Values estimated by a neural network (not simulated directly).

crystal & symmetry & case & method & remark & result \\
\hline
amorphous Y74Si26 oxide & - & - & ML-r²SCAN & a learned potential made the glass & ΔE$_f$ -3.47 eV per atom \\
Ag$_2$Al$_7$Ni$_3$ & Pmm2 & - & ML-r²SCAN & - & shear modulus of elasticity 66 GPa \\
BiNi2AlO6 & P-1 & - & ML-r2SCAN and HSE06 & - & electronic part of the relative permittivity (ε$_{el}$) 4.96 \\
Ba$_3$Ge$_2$O$_8$Zn & C2/m & - & ML-r²SCAN & - & m$_h$* 3.5 m₀ \\
bilayer of Ca$_2$CuO$_2$Br$_2$ & - & - & ML-r2SCAN+rVV10 & this method failed a lab check & interlayer separation energy 0.274 J/m^2 \\
Ag$_2$O$_5$Te$_2$ & Ima2 & - & ML-DD-r2SCANH with spin-orbit coupling & - & estimated bandgap energy 3.35 eV \\
amorphous Sr55Ir45 oxide & - & - & ML-r²SCAN & a learned potential made the glass & ΔE$_f$ -2.29 eV per atom \\
CuGaNb$_6$ & Pm$\bar{3}$ & - & ML-r²SCAN & - & B$_0$ 173 GPa \\
amorphous W$_{93}$Ta$_7$ & - & - & ML-r²SCAN & a learned potential made the glass & mass density 16.65 g cm⁻³ \\
La2Al3Pt & Pmm2 & - & ML-r²SCAN & - & shear modulus of elasticity 34.3 GPa \\
Ca2Ga3Mg & Cmce & (111) surface & ML-r²SCAN & - & specific surface energy 0.83 J/m^2 \\
NiMo2Se5 & Cmcm & (010) surface, from the bulk band edges & ML-HSE & - & ionization energy 5.48 eV \\
bismuth oxychloride & P4/nmm & - & ML-r²SCAN & - & CBM effective mass 0.37 m₀ \\
P21/c Co2Al9(001) on P-4m2 InGaSb2(100) [zincblende (110)] & - & - & ML-r2SCAN+rVV10 with HSE06 band edges & this method failed a lab check & n-type SBH 0.04 eV \\
Fe5Pt & P4/mmm & Pt and Fe on each other's sites, charge: 0 & ML-r²SCAN & - & defect formation energy E$_{form}$ of a closely spaced antisite pair 0.05 eV \\
ScTaFe2 & Fm-3m & (111) surface & ML-r²SCAN & - & specific surface energy 2.38 J/m^2 \\
Se$_3$Si$_2$Te$_3$Tl$_4$ & P1 & - & ML-HSEsol & - & E$_f$ -0.35 eV per atom \\
Cd$_{16}$MgS$_8$Se$_{16}$Zn$_7$ & Pm & - & ML-HSEsol & - & E$_f$ -0.80 eV per atom \\
amorphous Y$_2$O$_3$–TiO$_2$ (37.9 mol% Y$_2$O$_3$, 62.1 mol% TiO$_2$) & - & - & ML-r2SCAN with HSE06's shift & a learned potential made the glass; this method failed a lab check & estimated Tauc band gap 4.44 eV \\
CCl$_3$La$_4$ & P2/c & - & ML-r²SCAN & - & E$_f$ -1.65 eV per atom \\
Y7Ni16TaO32 & C2 & - & ML-r2SCANh & - & E$_f$ -2.14 eV per atom \\
Pt$_3$Sn(111)/polar orthorhombic hafnia-type HfO$_2$(210) & - & - & ML-r2SCAN+rVV10 with HSE06 band edges & - & n-type SBH 3.25 eV \\
amorphous Mg47Al38Si15 oxide & - & - & ML-r²SCAN & a learned potential made the glass & estimated E$_{gap}$ (incl. tail states) 3.88 eV \\
Cd$_2$Cr$_3$IrS$_8$ & R$\bar{3}$m & - & ML-r2SCAN+rVV10 & - & m$_h$* 2.40 m₀ \\
RbSr2AsI2 & P-6m2 & (10-10) surface & ML-r²SCAN & - & specific surface energy 0.32 J/m^2 \\
In0.5625Al0.1875Ga0.25As/Al0.4375Ga0.5625As0.75Sb0.25 on GaP0.5Sb0.5(001) & - & - & ML-HSE06 with spin–orbit coupling & this method failed a lab check & conduction band discontinuity ΔE$_c$ (positive if higher in Al$_{0.4375}$Ga$_{0.5625}$As$_{0.75}$Sb$_{0.25}$) 0.63 eV \\
crystalline NbPd/ZrO$_2$ stack & - & - & ML-r²SCAN & a learned potential made the glass & unrelaxed work of adhesion 3.11 J/m^2 \\
3C-SiC(110) covered by NiGa & - & - & ML-r2SCAN with HSE06 band edges & this method failed a lab check & n-type SBH 0.74 eV \\
BBrCu$_2$MgS$_3$ & Pmn2$_1$ & - & ML-HSE & - & E$_f$ -0.75 eV per atom \\
Y3W on amorphous Al2O3 & - & - & ML-r²SCAN & a learned potential made the glass & unrelaxed work of adhesion 3.63 J/m^2 \\
LaMgSn & Pmmn & - & ML-r²SCAN & - & estimated bandgap energy 0.00 eV \\
AsK$_4$NO$_2$ & P2$_1$/c & - & ML-r2SCAN+rVV10 & - & m$_h$* 8.5 m₀ \\